Machine-learning estimates for materials that may not exist (not simulated directly):

## orthorhombic Ca2Sn(101)/rhombohedral RbSmO2(10-14), coincidence cell 2
ML-r2SCAN+rVV10 results
interface dipole barrier: 2.48 eV

## hexagonal In2Se3(10-10)/hexagonal GdInO3(10-10)
ML-r2SCAN+rVV10 results
interface dipole barrier: 1.35 eV

## cubic LaSe(100)/orthorhombic BaZnOS(001)
ML-r2SCAN+rVV10 results
interface dipole barrier: -0.37 eV

## rhombohedral ZnGeO3(0001)/rhombohedral Al2O3(01-12)
ML-r2SCAN+rVV10 results
interface dipole barrier: -0.78 eV

## cubic TiPtGe(100)/cubic Lu2O3(110)
ML-r2SCAN+rVV10 results
interface dipole barrier: 2.27 eV

## tetragonal MgAs4(100)/tetragonal HgCdTe2(112) [zincblende (110)]
ML-r2SCAN+rVV10 results
interface dipole barrier: -0.17 eV

## orthorhombic PbCl2(100)/orthorhombic Ag2SO4(111)
ML-r2SCAN+rVV10 results
interface dipole barrier: 0.41 eV

## P63/mmc WS2(0001) on P63mc ZnO(0001)B, fit 2
ML-r2SCAN+rVV10 results
interface dipole barrier: -0.57 eV

## tetragonal Zr3GeO8(001)/cubic AlAs(110)
ML-r2SCAN+rVV10 results
interface dipole barrier: -0.63 eV

## orthorhombic MoO3(100)/cubic InP(110)
ML-r2SCAN+rVV10 results
interface dipole barrier: 1.50 eV

## R-3m SnSb2Te4(0001) on Amm2 BaTiO3(100)
ML-r2SCAN+rVV10 results
interface dipole barrier: -0.25 eV

## Fm-3m PtIn2(111) on F-43m BeS(111)B
ML-r2SCAN+rVV10 results
interface dipole barrier: -0.49 eV

## tetragonal La2Pd2O5(110)/trigonal SrMg2As2(10-11)
ML-r2SCAN+rVV10 results
interface dipole barrier: -0.86 eV

## hexagonal PdTe(10-10)/hexagonal CaIn2P2(0001)
ML-r2SCAN+rVV10 results
interface dipole barrier: 0.46 eV

## fcc Pt(111)/rhombohedral KLaO2(10-14)
ML-r2SCAN+rVV10 results
interface dipole barrier: 3.12 eV

## tetragonal MnIr(112)/hexagonal CaAgP(10-10)
ML-r2SCAN+rVV10 results
interface dipole barrier: 0.81 eV

## hexagonal PbI2(0001) [4H polytype]/rhombohedral LaCuO2(11-20)
ML-r2SCAN+rVV10 results
interface dipole barrier: 0.31 eV

## monoclinic AlNbO4(110)/cubic GeTe(110)
ML-r2SCAN+rVV10 results
interface dipole barrier: -0.14 eV

## L12 NbIr3(110)/pyrochlore Ca2Nb2O7(110)
ML-r2SCAN+rVV10 results
interface dipole barrier: 0.63 eV

## fcc Pb(110)/rhombohedral RbSmS2(10-14)
ML-r2SCAN+rVV10 results
interface dipole barrier: 0.94 eV

## monoclinic V2O5(001)/rhombohedral TlSbTe2(11-20)
ML-r2SCAN+rVV10 results
interface dipole barrier: 2.86 eV

## Pm-3m KZnF3(100) on Imma Zn2SnO4(001) [spinel (100)]
ML-r2SCAN+rVV10 results
interface dipole barrier: 0.25 eV

## cubic ZrO2(110)/cubic BaTe(100), coincidence cell 2
ML-r2SCAN+rVV10 results
interface dipole barrier: -0.43 eV

## cubic AgBr(100)/tetragonal BiOF(001)
ML-r2SCAN+rVV10 results
interface dipole barrier: 0.68 eV